Estimated by a model fitted to DFT

monoclinic ZrO<sub>2</sub> (P2<sub>1</sub>/c), complex of a W atom occupying a Zr lattice site and an Y atom occupying a Zr lattice site (W<sub>Zr</sub>–Y<sub>Zr</sub>) by ML-predicted HSE06 (remark: shallow levels aren't counted) -> transition level above valence band (-1/-2) 5.01 eV
Si, complex of C on a lattice site and interstitial vanadium by estimated HSE06 (remark: shallow levels aren't counted) -> transition level above valence band (+1/0) 0.79 eV
4H-SiC (P6<sub>3</sub>mc), complex of a F atom occupying a Si lattice site and a P atom occupying a C lattice site (F<sub>Si</sub>–P<sub>C</sub>) by ML-HSE06 -> binding energy (positive if they attract) (Fermi level at mid-gap) 1.48 eV
β-Ga<sub>2</sub>O<sub>3</sub>, Pd interstitial migration, +1 charge state by ML-r2SCAN -> migration barrier 0.28 eV
wurtzite AlN (P63mc), P on Al's site next to W on Al's site by ML-HSE06 (remark: shallow levels aren't counted) -> transition level above valence band (0/-1) 4.64 eV
GaN, complex of a Ga monovacancy and interstitial N (V<sub>Ga</sub>–N<sub>i</sub>) by ML-HSE06 -> binding energy (positive if they attract) (between neutral defects) 4.8 eV
orthorhombic HfO<sub>2</sub> (Pca2<sub>1</sub>), complex of antisite O on the Hf sublattice and an Y atom occupying a Hf lattice site (O<sub>Hf</sub>–Y<sub>Hf</sub>) by ML-predicted HSE06 (remark: shallow levels aren't counted) -> transition level above valence band (-2/-3) 3.45 eV
diamond (C), complex of As on a lattice site and Nb on a lattice site (As<sub>C</sub>–Nb<sub>C</sub>) by ML-HSE06 -> binding energy (positive if they attract) (As_C(0) + Nb_C(-1) → As_C–Nb_C(-1)) 2.3 eV
MgO (Fm-3m), P on Mg's site next to interstitial Be by ML-HSE06 -> binding energy (positive if they attract) (between neutral defects) 3.44 eV
alpha-Al2O3 (R-3c), Ag on Al's site next to Si on Al's site by ML-predicted HSE06 -> binding energy (positive if they attract) (Ag_Al(-2) + Si_Al(-1) → Ag_Al–Si_Al(-3)) -0.05 eV
HfZrO4 (Pc), N on O's site next to P on Hf's site, an ordered alloy by estimated HSE06 (remark: shallow levels aren't counted) -> transition level above valence band (0/-2) 4.59 eV
alpha-quartz SiO<sub>2</sub> (P3<sub>2</sub>21), complex of a Be atom occupying a Si lattice site and a P atom occupying a Si lattice site (Be<sub>Si</sub>–P<sub>Si</sub>) by ML-estimated HSE06 (remark: shallow levels aren't counted) -> transition level below conduction band (-1/-3) 0.14 eV
SiGe (F-43m), Y migration by the interstitial mechanism, ordered zinc-blende, charge +1 by ML-r2SCAN -> migration barrier 1.79 eV
bixbyite In2O3 (Ia-3), Be on In's site next to a vacancy of O by estimated HSE06 (remark: shallow levels aren't counted) -> transition level below conduction band (+2/+1) 2.08 eV
monoclinic InGaZnO<sub>4</sub> (P2/m), complex of an In monovacancy and a Zn monovacancy (V<sub>In</sub>–V<sub>Zn</sub>), ordered mixed crystal by estimated HSE06 -> binding energy (positive if they attract) (v_In(0) + v_Zn(-1) → v_In–v_Zn(-1)) 1.22 eV